Machine-learning estimates, not calculations

YAlO$_3$ (110)/c-BN (111)A stack
functional: ML-r²SCAN+rVV10
work per unit area to separate the interface into two free surfaces: 2.71 J/m2

cubic La (111)/Co$_2$MnSi (111) stack
functional: ML-r²SCAN+rVV10
work per unit area to separate the interface into two free surfaces: 3.69 J/m2

rhombohedral barium hexafluorostannate (10-10)/triclinic HZO(001) [baddeleyite (001)] junction
functional: ML-r²SCAN+rVV10
work per unit area to separate the interface into two free surfaces: 1.41 J/m2

PrHg (110)/InTe (110) stack
functional: ML-r²SCAN+rVV10
work per unit area to separate the interface into two free surfaces: 1.53 J/m2